1. trigonal BaGeTeO<sub>6</sub> [P312, trigonal], Al at the Ge position: ML-HSE06 (remark: further charges may be stable) transition level above valence band (0/-1) 1.19 eV
2. orthorhombic Cu<sub>5</sub>VRu<sub>6</sub> [Immm, orthorhombic]: ML-r2SCAN shear modulus 85 GPa
3. ZrO<sub>2</sub>–crystalline WN interface, interfacial oxygen 2 nm⁻²: ML-r2SCAN (remark: a learned potential made the glass) unrelaxed work of separation 3.63 J/m²
4. interface between TiO<sub>1.45</sub>N<sub>0.36</sub> and single-layer MoS<sub>2</sub>: ML-r2SCAN with hybrid band edges (remark: a learned potential made the glass; this method failed a lab check) electron barrier 0.32 eV
5. rhombohedral Hg<sub>5</sub>Te<sub>4</sub>S [R3m, rhombohedral], mercury–tellurium anti-site defect pair, charge: 0: ML-r2SCAN energy to exchange two nearby atoms 1.47 eV
6. monoclinic Nb<sub>3</sub>Tl<sub>3</sub>ZnPb<sub>2</sub>BrO<sub>12</sub> [C2/c, monoclinic], Br vacancy migration, ion charge: -1, path: the easiest: ML-r2SCAN+rVV10 on a learned potential's paths migration barrier 1.69 eV
7. CuZn(110) on Al2O3(100) (β-gallia structure): ML-r2SCAN+rVV10 with HSE06 band edges electron barrier 3.01 eV
8. orthorhombic CaMnZn [Cmcm, orthorhombic]: ML-r2SCAN bulk modulus 44.1 GPa
9. CuGa3P2S2 [P-4m2]: ML-r2SCAN electronic permittivity by r2SCAN 8.7
10. α-FeSi2 on c-BN(001): ML-r2SCAN with HSE06 band edges (remark: this method failed a lab check) electron barrier 3.01 eV
11. trigonal Ca<sub>2</sub>SnS<sub>3</sub> [P-3m1, trigonal], temperature: 300: ML-r2SCAN mean lattice thermal conductivity with one isotope of each element at 300 K by the Boltzmann equation in r2SCAN 2.01 W/(m K)
12. β-Al0.75In0.5Ga0.75O3/β-Al1.25In0.5Ga0.25O3 on β-Ga2O3(001): an ML model of a dielectric-dependent hybrid+SOC (remark: this method failed a lab check) electron barrier from the first layer into the second 0.40 eV
13. non-crystalline SiScO<sub>x</sub>N<sub>y</sub> (Si:Sc = 84:16, O:N = 70:30): ML-r2SCAN (remark: a learned potential made the glass) estimated gap with tail states 3.24 eV
14. amorphous Ge54Se29Te17: ML-HSE06 (remark: a learned potential made the glass) estimated gap without tail states 1.48 eV
15. triclinic Na<sub>7</sub>Al<sub>2</sub>Sb<sub>7</sub>Se<sub>14</sub>S<sub>3</sub> [P-1, triclinic]: ML-HSE06 estimated band gap 1.85 eV
16. HfO<sub>2</sub>–Pt<sub>3</sub>Ru interface: ML-r2SCAN (remark: a learned potential made the glass; this method failed a lab check) effective work function 4.97 eV
17. In<sub>0.75</sub>Al<sub>0.25</sub>As<sub>0.3125</sub>P<sub>0.125</sub>Sb<sub>0.5625</sub>/In<sub>0.125</sub>Al<sub>0.8125</sub>Ga<sub>0.0625</sub>Sb heterostructure grown on MgSe<sub>0.1875</sub>Te<sub>0.8125</sub>(110): ML-HSE06+SOC (remark: this method failed a lab check) electron barrier from the first layer into the second 1.00 eV
18. 2L-PdCu<sub>2</sub>S<sub>4</sub>: ML-r2SCAN+rVV10 (remark: this method failed a lab check) work of separation 0.463 J/m²
19. single-layer ZrNCl in contact with IrO<sub>2</sub>(110): ML-r2SCAN+rVV10 with HSE06 band edges (remark: this method failed a lab check) electron barrier 1.24 eV
20. TiRe(110) deposited on CuBS<sub>2</sub>(110): ML-r2SCAN+rVV10 with HSE06 band edges (remark: this method failed a lab check) electron barrier 1.19 eV
21. Tl5Ag4Te4 [C2/m]: ML-r2SCAN+rVV10 estimated band gap 0.00 eV
22. amorphous Si68La21Ta11 oxide: an ML model of a learned potential density 3.67 g/cm³
23. orthorhombic Sr<sub>3</sub>Mg<sub>2</sub>Au<sub>3</sub>In [Amm2, orthorhombic], (122)-oriented surface: ML-r2SCAN work function 3.04 eV
24. Fe<sub>2</sub>B(001)/Si(100) junction: ML-r2SCAN+rVV10 (remark: this method failed a lab check) work of separation 3.55 J/m²
25. a-Fe<sub>17</sub>Mo<sub>83</sub>: ML-r2SCAN (remark: a learned potential made the glass; the modulus is about 15% above a fully relaxed glass's) Young's modulus 161 GPa
26. monoclinic Sr<sub>3</sub>CdO<sub>4</sub> [P2<sub>1</sub>/c, monoclinic]: ML-r2SCAN mean linear thermal expansion at 300 K 12.2 ppm/K
27. β-Al<sub>0.25</sub>In<sub>0.25</sub>Ga<sub>1.5</sub>O<sub>3</sub>/β-(Al<sub>0.75</sub>Ga<sub>0.25</sub>)<sub>2</sub>O<sub>3</sub> heterostructure grown on β-Ga<sub>2</sub>O<sub>3</sub>(001): an ML model of a dielectric-dependent hybrid+SOC (remark: this method failed a lab check) hole barrier from the first layer into the second 0.29 eV
28. BaCaS2 [Cmcm], (041) surface, from the bulk band edges: ML-r2SCAN+rVV10 ionization energy 4.53 eV
29. SnTa2Ru3 [P4/mmm], (112) surface: ML-r2SCAN surface energy 1.80 J/m²
30. β-Al1.25In0.25Ga0.5O3/β-Al1.5In0.5O3 on β-Al1.25In0.25Ga0.5O3(−201): an ML model of a dielectric-dependent hybrid+SOC (remark: this method failed a lab check) hole barrier from the first layer into the second -0.10 eV
31. hexagonal YBa<sub>2</sub>Al<sub>2</sub> [P6/mmm, hexagonal]: ML-r2SCAN plasma frequency 2.25 eV
32. tetragonal SrLa<sub>4</sub>In<sub>5</sub> [P4/mmm, tetragonal]: ML-r2SCAN plasma frequency 3.06 eV